Surrogate-model predictions

{"formula": "Fe (111) grown on Ir (111)", "xc": "ML-r²SCAN+rVV10", "work per unit area to separate the interface into two free surfaces [J/m2]": 4.59}
{"formula": "Zr₅Te₄ (110) grown on tetragonal YSi₂ (001)", "xc": "ML-r²SCAN+rVV10", "work per unit area to separate the interface into two free surfaces [J/m2]": 1.12}
{"formula": "TiH₂ (101) grown on CaCrO₄ (110)", "xc": "ML-r²SCAN+rVV10", "remark": "this method failed a lab check: work of separation", "work per unit area to separate the interface into two free surfaces [J/m2]": 1.23}
{"formula": "Zr (0001) grown on HfMo₂ (100)", "xc": "ML-r²SCAN+rVV10", "work per unit area to separate the interface into two free surfaces [J/m2]": 4.36}
{"formula": "SmRh (111) grown on CuAu (001)", "xc": "ML-r²SCAN+rVV10", "work per unit area to separate the interface into two free surfaces [J/m2]": 3.38}
{"formula": "NbAs (001) grown on CuAl₂ (110)", "xc": "ML-r²SCAN+rVV10", "work per unit area to separate the interface into two free surfaces [J/m2]": 3.68}
{"formula": "AgAlTe₂ (110) grown on Sr₂NI (10-14)", "xc": "ML-r²SCAN+rVV10", "work per unit area to separate the interface into two free surfaces [J/m2]": 0.7}
{"formula": "Ag (001)/Ta-terminated tungsten carbide-structured TaN (10−11)", "xc": "ML-r²SCAN+rVV10", "remark": "this method has passed no lab check, and failed one on pairs that react", "reversible work per unit area to separate the interface into two free surfaces [J/m2]": 2.82}
{"formula": "Ti₂AlN (0001) grown on InS (101)", "xc": "ML-r²SCAN+rVV10", "remark": "this method failed a lab check: work of separation", "work per unit area to separate the interface into two free surfaces [J/m2]": 3.39}
{"formula": "Nb₃Al₂C (100) grown on NbAs (001)", "xc": "ML-r²SCAN+rVV10", "work per unit area to separate the interface into two free surfaces [J/m2]": 4.54}
{"formula": "Cr₃C (010) grown on YH₂ (110)", "xc": "ML-r²SCAN+rVV10", "work per unit area to separate the interface into two free surfaces [J/m2]": 2.69}
{"formula": "Ni₂Si (001) grown on TiSi₂ (021) [Cmcm]", "xc": "ML-r²SCAN+rVV10", "work per unit area to separate the interface into two free surfaces [J/m2]": 3.61}
{"formula": "HgI₂ (001) grown on CaTe (100)", "xc": "ML-r²SCAN+rVV10", "work per unit area to separate the interface into two free surfaces [J/m2]": 0.36}
{"formula": "CuAl₂ (110) grown on UO₃ (100)", "xc": "ML-r²SCAN+rVV10", "remark": "this method failed a lab check: work of separation", "work per unit area to separate the interface into two free surfaces [J/m2]": 1.95}
{"formula": "P63/mmc AuSn(0001) on I4/mcm CuAl2(110)", "xc": "ML-r²SCAN+rVV10", "work per unit area to separate the interface into two free surfaces [J/m2]": 2.48}
{"formula": "MoGe₂ (001) grown on MoSi₂ (101)", "xc": "ML-r²SCAN+rVV10", "work per unit area to separate the interface into two free surfaces [J/m2]": 3.28}
{"formula": "Sr₃P₄ (100) grown on BAs (110)", "xc": "ML-r²SCAN+rVV10", "work per unit area to separate the interface into two free surfaces [J/m2]": 1.11}
{"formula": "Zr₃Al₃C₅ (0001) grown on LiOH (001)", "xc": "ML-r²SCAN+rVV10", "remark": "this method failed a lab check: work of separation", "work per unit area to separate the interface into two free surfaces [J/m2]": 0.81}
{"formula": "P-62m TaN(10-11) on I41md TaAs(103)", "xc": "ML-r²SCAN+rVV10", "work per unit area to separate the interface into two free surfaces [J/m2]": 2.07}
{"formula": "AcH₂ (110) grown on rhombohedral Al₂O₃ (0001)", "xc": "ML-r²SCAN+rVV10", "remark": "this method failed a lab check: work of separation", "work per unit area to separate the interface into two free surfaces [J/m2]": 1.92}
{"formula": "ScB₂ (10-11) grown on NaH (100)", "xc": "ML-r²SCAN+rVV10", "remark": "this method failed a lab check: work of separation", "work per unit area to separate the interface into two free surfaces [J/m2]": 0.81}
{"formula": "Im-3m Na(100) on Fm-3m PbS(100)", "xc": "ML-r²SCAN+rVV10", "remark": "this method failed a lab check: work of separation", "work per unit area to separate the interface into two free surfaces [J/m2]": 0.56}
{"formula": "Pm-3m TiIr3(100) on P63cm GdInO3(10-10)", "xc": "ML-r²SCAN+rVV10", "remark": "this method failed a lab check: work of separation", "work per unit area to separate the interface into two free surfaces [J/m2]": 2.68}
{"formula": "CaAg (010) grown on GdVO₄ (110)", "xc": "ML-r²SCAN+rVV10", "remark": "this method failed a lab check: work of separation", "work per unit area to separate the interface into two free surfaces [J/m2]": 1.4}